ML estimates for possibly hypothetical materials:

Q: What does ML-r2SCAN meta-GGA give for amorphous Ta0.48B0.38Mg0.14Ox (remark: a learned potential made the glass)?
A: The ε(0) is 11.5.

Task: estimate the ML-HSE06 hybrid DFT result for MgZrSe2 (No. 194).
Answer: high-frequency dielectric constant 13.1

Q: What does ML-r2SCAN meta-GGA give for CuHgMgGaTe4 (No. 82) (temperature: 300)?
A: The isotopically pure average lattice thermal conductivity at 300 K (r2SCAN, BTE) is 2.21 W/m-K.

Task: estimate the ML-r2SCAN+rVV10 result for PtCoO2(0001) [R-3m]/SnNb2O6(100) [C2/c] (remark: this method failed a lab check).
Answer: ideal work of separation (W_sep) 2.28 J/m²

Q: What does ML-HSE06 hybrid DFT give for Be_B in B6MoO12 (No. 148) (remark: further charges may be stable)?
A: The (0/+) charge transition level above the VBM is 0.84 eV.

Task: estimate the ML-r2SCAN meta-GGA result for the (01-12) facet of Ba2YZn8In2Pd4 (No. 156).
Answer: surface energy γ 0.85 J/m²

Task: estimate the ML-r2SCAN+U result for V3Ni2B6TeO18 (No. 15).
Answer: conduction-band effective mass 14.6 m_e

Task: estimate the ML-HSE06 hybrid DFT result for C_As in SrZnAsF (No. 129) (remark: further charges may be stable).
Answer: (-/0) charge transition level above the VBM 0.39 eV

Task: estimate the ML-r2SCAN+rVV10 with HSE06 band edges result for Te_Sn in BeCaSn2As4 (No. 82) (remark: further charges may be stable).
Answer: (-/0) charge transition level above the VBM 1.12 eV

Task: estimate the ML-HSE06 hybrid DFT result for amorphous Si81La11Al8 oxide (remark: a learned potential made the glass).
Answer: predicted band gap including tail states 5.86 eV

Task: estimate the ML-RPBE result for the (0001) facet of Fe3In2 (No. 166).
Answer: RPBE adsorption energy of O 0.08 eV

Q: What does ML-r2SCAN meta-GGA give for a single tin impurity atom in fcc silver?
A: The ΔH_sol (elemental solute reference) is 0.04 eV.

Task: estimate the ML-r2SCAN meta-GGA result for amorphous Te63Al25Sc12 oxide (remark: a learned potential made the glass).
Answer: formation energy per atom -2.02 eV/atom

Task: estimate the ML-HSE06 hybrid DFT result for CsPd (No. 194).
Answer: predicted band-gap energy 0.00 eV

Q: What does ML-r2SCAN+rVV10 give for the (010) facet of ZrTeS4 (No. 31)?
A: The surface energy γ is 0.21 J/m².

Q: What does ML-r2SCAN+U+rVV10 give for the (100) facet of ZnGeO3 (zinc metagermanate) (No. 14)?
A: The ionization potential (IP) is 7.17 eV.

Q: What does ML-HSE06 hybrid DFT give for N on S's site in GeSeS (P21/c) (remark: further charges may be stable)?
A: The (-/0) charge transition level above the VBM is 0.94 eV.

Task: estimate the ML-r2SCAN+rVV10 with HSE06 band edges result for SiGe(110) [F-43m] deposited on BaZnO2(01-12) [P3121].
Answer: valence-band edge of SiGe above that of BaZnO2 2.77 eV

Q: What does ML-r2SCAN meta-GGA give for Sm5Mo5Se8S12I5 (No. 2)?
A: The effective hole mass is 3.4 m_e.

Task: estimate the ML-r2SCAN+rVV10 result for amorphous hafnium aluminum zirconium oxynitride (Hf0.43Al0.37Zr0.2O1.365N0.3) (remark: a learned potential made the glass).
Answer: formation energy per atom -3.15 eV/atom

Q: What does ML-r2SCAN+rVV10 with HSE06 band edges give for KN3(001) [I4/mcm] deposited on NiF2(110) [P42/mnm]?
A: The valence-band edge of KN3 above that of NiF2 is 1.30 eV.

Task: estimate the ML-HSE06 hybrid DFT result for SrGa7 (No. 12).
Answer: predicted band-gap energy 0.00 eV

Q: What does ML-r2SCAN+rVV10 give for PbW17Se36 (No. 187)?
A: The bulk modulus B0 is 48.3 GPa.

Q: What does ML-r2SCAN with HSE06 band edges give for Ti_Sb in ScPtSb (No. 216) (defect formation energy minimized over growth conditions) (remark: further charges may be stable)?
A: The defect formation energy with EF halfway between the VBM and CBM is 1.01 eV.